A fitted model's guesses for possibly hypothetical materials.

formula; symmetry; method; estimated band gap [eV]
Te15S32F24; P1; ML-hybrid DFT (HSE06); 2.2